These calculated values have been blurred a little, so none is exact

Formula, Symmetry, Case, Theory, Remark, Result
α-Al2O3, R-3c, N_O substitution, approximate HSE06, -, E(+3/+2) − E_VBM 0.4 eV
o-HfO2, Pca21, Ta_Hf-H_i complex, approximate HSE06, some electrons of Ta_Hf–H_i(-5) may be the host's own; some electrons of Ta_Hf–H_i(-6) may be the host's own; Ta_Hf–H_i(-6) may not be converged, ε(-5/-6) referenced to the valence band edge 5.92 eV
AlAs, F-43m, "diffusing Sb interstitials with charge -1, zinc-blende", approximate r2SCAN, "In r2SCAN a form with the displaced host atom further from the guest, or the host further rearranged, lies up to 0.6 eV below the lowest compact form", activation energy for migration (in all three dimensions) 0.89 eV
zinc-blende GaP, -, Te in place of one P atom paired with a V_P vacancy, approximate HSE06, Te_P–v_P can rearrange into a lower defect; v_P can rearrange into a lower defect, neutral-state association energy 2.38 eV
Ge-I, -, complex of Ga substituting for Ge and a Ga atom occupying a Ge site, approximate HSE06, -, binding energy (positive if they attract) (Ga_Ge(-1) + Ga_Ge(-1) → Ga_Ge–Ga_Ge(-2)) -0.38 eV
HfZrO4, Pc, "vacancy of O next to a vacancy of Zr, an ordered alloy", approximate HSE06, the host may rearrange around v_O–v_Zr(0); v_Zr can rearrange into a lower defect, energy gain upon v_O(+2) + v_Zr(-2) → v_O–v_Zr(0) 2.17 eV
α-quartz SiO2, -, C at a site normally held by Si as a nearest neighbour of the F-on-O substitution, approximate HSE06, the host may rearrange around F_O(0), "energy lowering upon pairing, C_Si(0) + F_O(0) → C_Si–F_O(0) 2.64 eV"
InGaZnO4, P2/m, "complex of an empty In lattice site and one Al atom in place of a host Zn atom at nearest-neighbour separation, an ordered alloy", approximate HSE06, Al_Zn–v_In(0) can rearrange into a lower defect; Al_Zn–v_In can rearrange into a lower defect; the host may rearrange around v_In(0), charge-neutral pair binding energy 1.67 eV
silicon, -, Li atom at an interstitial site beside Zn on the Si site, approximate HSE06, -, transition level for 0/-1 relative to the VBM 0.56 eV
La2O3, -, "+1 state of the interstitial In atom, hexagonal", approximate r2SCAN, -, migration energy (within the (0 0 1) plane) 0.88 eV
cubic diamond (C), -, nearest-neighbor pair of phosphorus in place of one carbon atom and aluminum replacing a carbon atom, approximate HSE06, -, transition level above valence band (+1/0) 0.98 eV
rock-salt MgO, -, S_O bound to a nearest-neighbour O vacancy [0], approximate r2SCAN, -, diffusion barrier (in all three dimensions) 4.99 eV
monoclinic ZrO2, P21/c, Nb on Zr's site next to Y on Zr's site, approximate HSE06, -, binding energy associated with Nb_Zr(+1) + Y_Zr(0) → Nb_Zr–Y_Zr(+1) 0.09 eV
SiC, P63mc, "S migration by the vacancy mechanism, 4H, on Si's site, paired with a vacancy of Si, charge -2", approximate HSE06, -, rate-limiting migration barrier (within the (0 0 1) plane) 4.8 eV
zinc-blende GaAs, -, first-neighbour pair formed by Si on the Ga sublattice and substitutional Mg on the Ga site, approximate HSE06, -, binding energy (positive if they attract) (between neutral defects) 2.16 eV
TiO2, P42/mnm, "+3 state of interstitial Fe atoms, rutile, unpaired electrons: 3", approximate r2SCAN, "The test that the top is a first-order saddle didn't settle; If the spin changes on the way, to 5 unpaired electrons, the barrier in r2SCAN could be as low as 0.20 eV; In HSE06 the form with 5 unpaired electrons is 0.30 eV lower, and its own barrier is 0.24 eV", rate-limiting migration barrier (along [0 0 1]) 0.41 eV
zinc-blende ZnTe, -, Cl_Te-V_Zn complex, approximate HSE06, -, transition level for +1/0 relative to the VBM 0.2 eV
CuAu-I ordered InGaAs2, -, "nearest-neighbour pair of one Sn atom in place of a host In atom and an empty In lattice site, an ordered alloy", approximate HSE06, Sn_In–v_In can rearrange into a lower defect, ε(0/-1) above the valence band maximum 0.45 eV
β-Si3N4, -, Ge on Si's site next to Si on N's site, approximate HSE06, Ge_Si–Si_N can rearrange into a lower defect, binding energy at E_F = the valence band's top 3.11 eV
rutile SnO2, -, Ta_Sn-V_Sn pair, approximate HSE06, Ta_Sn–v_Sn(+1) can rearrange into a lower defect; the host may rearrange around Ta_Sn–v_Sn(+1); the host may rearrange around Ta_Sn–v_Sn(0); Ta_Sn–v_Sn can rearrange into a lower defect, thermodynamic +1/0 level above the valence band 1.46 eV
cubic CaF2, -, nearest-neighbour configuration of one La atom in place of a host Ca atom and a vacant Ca site, approximate HSE06, -, charge-conserving binding energy for La_Ca(+1) + v_Ca(-2) → La_Ca–v_Ca(-1) 1.75 eV
beta-Ga2O3, -, complex of a Cl atom occupying an O site and Li at a Ga site, approximate HSE06, -, binding energy (positive if they attract) (Cl_O(+1) + Li_Ga(0) → Cl_O–Li_Ga(+1)) 0.95 eV
bixbyite In2O3, Ia-3, one Hf atom in place of a host In atom in the first coordination shell of the Al-on-In substitution, approximate HSE06, -, "complex binding energy, Al_In(0) + Hf_In(+1) → Al_In–Hf_In(+1) 0.21 eV"
alpha-GaN, -, complex of C replacing a N atom and a V_Ga vacancy, approximate HSE06, C_N–v_Ga(+4) can rearrange into a lower defect; C_N–v_Ga(+2) can rearrange into a lower defect; C_N–v_Ga can rearrange into a lower defect, ε(+4/+2) above the valence band maximum -0.13 eV